{"compound": "glassy Al0.39Si0.33Sc0.28O1.665", "method": "ML-HSE06", "remark": "a learned potential made the glass", "predicted gap with tail states [eV]": 5.5}
{"compound": "glassy As33Ge6Se51Te10", "method": "ML-r2SCAN+D3", "remark": "a learned potential made the glass", "predicted gap without tail states [eV]": 1.6}
{"compound": "amorphous La74Ge26 oxynitride with 18% N", "method": "ML-r²SCAN", "remark": "a learned potential made the glass", "predicted gap with tail states [eV]": 3.0}
{"compound": "glassy Ge19Sb4Se32Te45", "method": "ML-r2SCAN+D3", "remark": "a learned potential made the glass", "predicted gap without tail states [eV]": 1.2}
{"compound": "glassy La0.61Si0.34Ta0.05OxNy (N/(N+O) = 0.14)", "method": "ML-r²SCAN", "remark": "a learned potential made the glass", "predicted gap with tail states [eV]": 3.5}
{"compound": "glassy Sb18Se53Si13Te16", "method": "ML-r2SCAN+D3", "remark": "a learned potential made the glass", "predicted gap without tail states [eV]": 1.5}
{"compound": "glassy Ga12Mg6Se76Te6", "method": "ML-r2SCAN+D3", "remark": "a learned potential made the glass", "predicted gap without tail states [eV]": 1.3}
{"compound": "glassy Mg0.52Si0.48OxNy (N/(N+O) = 0.07)", "method": "ML-HSE06", "remark": "a learned potential made the glass", "predicted gap with tail states [eV]": 4.7}
{"compound": "glassy Ge25Se35Si4Te36", "method": "ML-HSE06", "remark": "a learned potential made the glass", "predicted gap without tail states [eV]": 1.7}
{"compound": "amorphous As82Sc18 oxynitride with 19% N", "method": "ML-HSE06", "remark": "a learned potential made the glass", "predicted gap with tail states [eV]": 3.7}
{"compound": "glassy Ge37Sb6Te57", "method": "ML-HSE06", "remark": "a learned potential made the glass", "predicted gap without tail states [eV]": 1.2}
{"compound": "amorphous As45Ga14Si13Te28", "method": "ML-HSE06", "remark": "a learned potential made the glass", "predicted gap without tail states [eV]": 1.6}
{"compound": "amorphous Al oxynitride with 14% N", "method": "ML-HSE06", "remark": "a learned potential made the glass", "predicted gap with tail states [eV]": 4.3}
{"compound": "glassy Si0.7Al0.17La0.13OxNy (N/(N+O) = 0.06)", "method": "ML-HSE06", "remark": "a learned potential made the glass", "predicted gap with tail states [eV]": 5.1}
{"compound": "glassy Ge17S67Sb16", "method": "ML-r2SCAN+D3", "remark": "a learned potential made the glass", "predicted gap without tail states [eV]": 2.2}
{"compound": "glassy Sc0.32Si0.3Ta0.29Mg0.09OxNy (N/(N+O) = 0.23)", "method": "ML-HSE06", "remark": "a learned potential made the glass", "predicted gap with tail states [eV]": 3.9}